Neural-network predictions for materials that may not exist:

At the ML-r²SCAN+rVV10 level, titanium trialuminide (001)/indium arsenide (110) (remark: this method failed a lab check) shows a work of separation of 1.86 J m⁻².

According to ML-r²SCAN+rVV10, yttrium nitride (100)/zinc chloride (010) (remark: this method failed a lab check) has a work of separation of 0.93 J m⁻².

According to ML-r²SCAN+rVV10, V$_{6}$C$_{5}$(0001)/PdP$_{2}$O$_{6}$(010) (remark: this method failed a lab check) has a work of separation of 1.54 J m⁻².

According to ML-r²SCAN+rVV10, nickel ferrite (100) [spinel (110)]/DyNiSb(110) (remark: this method failed a lab check) has a work of separation of 2.35 J m⁻².

According to ML-r²SCAN+rVV10, germanium selenide (100)/YCuO$_{2}$(10$\bar{1}$0) (remark: this method failed a lab check) has a work of separation of 0.51 J m⁻².

According to ML-r²SCAN+rVV10, tetrapalladium sulfide (110)/scandium(III) selenide (001) (remark: this method failed a lab check) has a work of separation of 1.73 J m⁻².

According to ML-r²SCAN+rVV10, P42/mnm IrO2(100) on Fd-3m Ge(110), fit 2 (remark: this method failed a lab check) has a work of separation of 2.73 J m⁻².

At the ML-r²SCAN+rVV10 level, Pm-3m HoHg(110) on P21/m HfS3(001) (remark: this method failed a lab check) shows a work of separation of 2.03 J m⁻².

According to ML-r²SCAN+rVV10, SrTl(100)/potassium phosphide (10$\bar{1}$0) (remark: this method failed a lab check) has a work of separation of 0.70 J m⁻².

According to ML-r²SCAN+rVV10, P4/mmm MnPt(101) on P-62m TaN(11-20) (remark: this method failed a lab check) has a work of separation of 2.67 J m⁻².

At the ML-r²SCAN+rVV10 level, calcium manganite (001)/strontium yttrium oxide (001) (remark: this method failed a lab check) shows a work of separation of 1.83 J m⁻².

At the ML-r²SCAN+rVV10 level, Fd-3m C(110) on C2/m BaBiO3(10-1) (remark: this method failed a lab check) shows a work of separation of 2.43 J m⁻².